Estimated by a model fitted to DFT

ML-estimated HSE06 run on m-ZrO2, single Fe interstitial next to Sn on the Zr sublattice (remark: shallow levels aren't counted) finished: thermodynamic +3/+2 level above the valence band = 1.63 eV
ML-HSE06 run on wurtzite GaN (P63mc), Si_Ga-Ni_i pair (remark: shallow levels aren't counted) finished: ε(+3/+2) − E_V = 0.19 eV
ML-predicted HSE06 run on m-HfO2, silicon replacing a hafnium atom paired with interstitial cobalt (remark: shallow levels aren't counted) finished: +1/0 ionization level above the VBM = 3.96 eV
ML-predicted HSE06 run on 4H-SiC (P63mc), In_Si-F_i pair (remark: shallow levels aren't counted) finished: thermodynamic +1/0 level above the valence band = 0.08 eV
ML-HSE06 run on InGaZnO4 (P2/m), beryllium substituting for indium next to a chromium atom at an interstitial site, an ordered alloy (remark: shallow levels aren't counted) finished: transition level above valence band (+3/+2) = 0.6 eV
estimated HSE06 run on α-Al2O3 (R-3c), nearest-neighbour pair of a single Fe atom replacing Al and As occupying one O site (remark: shallow levels aren't counted) finished: energy of the +3/+2 transition above the valence band top = 1.4 eV
surrogate HSE06 run on alpha-quartz SiO2 (P3221), extra Na atom between lattice sites adjacent to the P-on-Si substitution (remark: shallow levels aren't counted) finished: +2/0 charge-state transition energy above the VBM = 4.39 eV
ML-estimated HSE06 run on rutile SnO2, Be_Sn-Ga_Sn complex (remark: shallow levels aren't counted) finished: transition level above valence band (0/-1) = 1.13 eV